Machine-learning estimates, not calculations

ML-r2SCAN+rVV10 gives a film of Fm-3m Ac(100) on Fm-3m VN(100) a work of separation of 1.84 J/m².